Machine-learning estimates, not calculations

cubic TiN(100)/TaN(10-11) [P-6m2] interface; ML-predicted r2SCAN+rVV10; separation work: 2.98 J/m2
rhombohedral HgIn(10-14)/monoclinic As<sub>2</sub>Te<sub>3</sub>(100) interface; ML-predicted r2SCAN+rVV10 (remark: this method failed a lab check: work of separation); separation work: 0.63 J/m2
L12 CuAu<sub>3</sub>(100)/tetragonal Cu<sub>2</sub>HgGeS<sub>4</sub>(001) interface; ML-predicted r2SCAN+rVV10 (remark: this method failed a lab check: work of separation); separation work: 1.3 J/m2
cubic InP(110)/rhombohedral ZnTiO<sub>3</sub>(10-14) interface; ML-predicted r2SCAN+rVV10; separation work: 0.81 J/m2
hexagonal Ru(0001)/trigonal SrSb<sub>2</sub>O<sub>6</sub>(10-11) interface; ML-predicted r2SCAN+rVV10 (remark: this method failed a lab check: work of separation); separation work: 1.78 J/m2
B2 ErMg(100)/bcc Li(100) interface; ML-predicted r2SCAN+rVV10; separation work: 1.42 J/m2
L12 HfIr<sub>3</sub>(100)/cubic PmPo(100) interface; ML-predicted r2SCAN+rVV10; separation work: 3.17 J/m2
monoclinic Ir<sub>4</sub>Si<sub>5</sub>(001)/trigonal Pd<sub>3</sub>P<sub>2</sub>S<sub>8</sub>(0001) interface; ML-predicted r2SCAN+rVV10 (remark: this method failed a lab check: work of separation); separation work: 0.84 J/m2